Nb(110) on top of KBr(001) by ML-r²SCAN+rVV10 (remark: this method failed a lab check) => W_sep 0.42 J m-2
In(101) on top of TaB(111) by ML-r²SCAN+rVV10 (remark: this method failed a lab check) => W_sep 2.24 J m-2
Cu(001) on Re-ended ReB2(0001) (rhenium diboride structure) by ML-r²SCAN+rVV10 (remark: this method failed a lab check) => W_sep 4.07 J m-2
Na(110) on top of Si₂N₂O(110) by ML-r²SCAN+rVV10 (remark: this method failed a lab check) => W_sep 1.45 J m-2
Al₃Sc(111) on top of quartz-structured SiO₂(0001) by ML-r²SCAN+rVV10 (remark: this method failed a lab check) => W_sep 0.24 J m-2
Os(0001) on top of LiCl(001) by ML-r²SCAN+rVV10 (remark: this method failed a lab check) => W_sep 0.46 J m-2
Ti(0001) on top of ReB₂(11−20) by ML-r²SCAN+rVV10 (remark: this method failed a lab check) => W_sep 6.06 J m-2
Ni(111) on top of Li₃PO₄(010) by ML-r²SCAN+rVV10 (remark: this method failed a lab check) => W_sep 0.72 J m-2
Mg(0001) on top of PbWO₄(001) by ML-r²SCAN+rVV10 (remark: this method failed a lab check) => W_sep 0.77 J m-2
Pt₃Sn(111) on top of HfGeO₄(001) by ML-r²SCAN+rVV10 (remark: this method failed a lab check) => W_sep 0.78 J m-2
RuAl(110) on YOF(0001) (rhombohedral oxyfluoride structure) by ML-r²SCAN+rVV10 (remark: this method failed a lab check) => W_sep 0.48 J m-2
Bi(0001) on HfSi2(101) (C49 structure) by ML-r²SCAN+rVV10 (remark: this method failed a lab check) => W_sep 0.80 J m-2